ML estimates for real and hypothetical materials (not first-principles results):

According to ML-r2SCAN, CaY2SnO6 (R-3) has an estimated volume deformation potential of the band gap aV of -6.20 eV.